Within ML-hybrid DFT (HSE06), a Te dopant on a Sb site (Te<sub>Sb</sub>) in cesium indium antimonide (Cs<sub>3</sub>InSb<sub>2</sub>) [P-1, no. 2] (remark: further charges may be stable) is found to have a (+1/0) level relative to the valence band maximum of 0.9 eV.
A P dopant on a Si site (P<sub>Si</sub>) in Li<sub>4</sub>Ca<sub>2</sub>MgSi<sub>2</sub>N<sub>6</sub> [C2/m, no. 12] was studied in ML-DD-RSH-CAM (remark: further charges may be stable), where its (+1/0) level relative to the valence band maximum equals 4.4 eV.
A P antisite on the Cd site (P<sub>Cd</sub>) in CdSiP<sub>2</sub> [Pca2<sub>1</sub>, no. 29] was studied in ML-r2SCAN with HSE06 band edges (remark: further charges may be stable), where its (+1/0) level relative to the valence band maximum equals 1.0 eV.
Within ML-hybrid DFT (HSE06), a Eu dopant on a Sr site (Eu<sub>Sr</sub>) in strontium yttrium oxide (SrY<sub>2</sub>O<sub>4</sub>) [Cmcm, no. 63] (remark: further charges may be stable) is found to have a (+1/0) level relative to the valence band maximum of 3.0 eV.
A Ho dopant on a Cd site (Ho<sub>Cd</sub>) in Cd<sub>4</sub>SeS<sub>3</sub> [Pmn2<sub>1</sub>, no. 31] was studied in ML-hybrid DFT (HSE06) (remark: further charges may be stable; 4f levels left out), where its (+1/0) level relative to the valence band maximum equals 2.0 eV.
Within ML-r2SCAN with HSE06 band edges, Br on O's site in Ba2Y(CO3)2F3 [Pbcn] (remark: further charges may be stable) is found to have a (+1/0) level relative to the valence band maximum of 4.1 eV.
Within ML-r2SCAN with HSE06 band edges, a Si dopant on a Ti site (Si<sub>Ti</sub>) in titanium oxide (TiO<sub>2</sub>) [P2<sub>1</sub>/c, no. 14] (remark: further charges may be stable) is found to have a (+1/0) level relative to the valence band maximum of 0.6 eV.
A F dopant on a S site (F<sub>S</sub>) in Zn<sub>2</sub>OS [I-42d, no. 122] was studied in ML-DD-RSH-CAM (remark: further charges may be stable), where its (+1/0) level relative to the valence band maximum equals 3.3 eV.
Within ML-hybrid DFT (HSE06), interstitial B in Ca2BAsN4 [I-4] (remark: further charges may be stable) is found to have a (+1/0) level relative to the valence band maximum of 2.6 eV.
Within ML-hybrid DFT (HSE06), a Zn antisite on the Ag site (Zn<sub>Ag</sub>) in silver zinc gallium sulfide (AgZn<sub>2</sub>GaS<sub>4</sub>) [I-42m, no. 121] (remark: further charges may be stable) is found to have a (+1/0) level relative to the valence band maximum of 2.7 eV.
Within ML-hybrid DFT (HSE06), an As antisite on the Pa site (As<sub>Pa</sub>) in rubidium protactinium arsenide (RbPaAs<sub>2</sub>) [R-3m, no. 166] (remark: further charges may be stable) is found to have a (+1/0) level relative to the valence band maximum of 0.7 eV.
Within ML-r2SCAN with HSE06 band edges, a Cl dopant on an O site (Cl<sub>O</sub>) in CsSb(PO<sub>4</sub>)<sub>2</sub> [P-3, no. 147] (remark: further charges may be stable) is found to have a (+1/0) level relative to the valence band maximum of 3.6 eV.
N on O's site in Mg5(BO3)3F [Pnma] was studied in ML-hybrid DFT (HSE06) (remark: further charges may be stable), where its (+1/0) level relative to the valence band maximum equals 0.0 eV.
Within ML-hybrid DFT (HSE06), a Cl dopant on an O site (Cl<sub>O</sub>) in SrCO<sub>3</sub> [Pmmn, no. 59] (remark: further charges may be stable) is found to have a (+1/0) level relative to the valence band maximum of 3.8 eV.
Within ML-DD-RSH-CAM, interstitial H in ScWN3 [R3c] (remark: further charges may be stable) is found to have a (+1/0) level relative to the valence band maximum of 2.5 eV.
A Si vacancy defect (Vac<sub>Si</sub>) in Ho<sub>7</sub>BeGaSi<sub>7</sub>O<sub>27</sub> [Pc, no. 7] was studied in ML-hybrid DFT (HSE06) (remark: further charges may be stable; 4f levels left out), where its (+1/0) level relative to the valence band maximum equals 1.9 eV.